These calculated values have been blurred a little, so none is exact

Crystal, Case, Theory, Result
monoclinic HfO2, interstitial Cu atom and Sr occupying one Hf site side by side, approximate HSE06, "complex binding energy, Sr_Hf(-2) + Cu_i(+1) → Sr_Hf–Cu_i(-1) 0.77 eV"
4H-SiC, nearest-neighbor pair of Ga at a Si site and Be on the Si site, approximate HSE06, transition level above valence band (-1/-2) 0.93 eV